{"formula": "melt-quenched amorphous Cu45Fe36B19", "xc": "ML-r2SCAN", "remark": "a learned potential made the glass", "density ρ [g cm⁻³]": 7.9}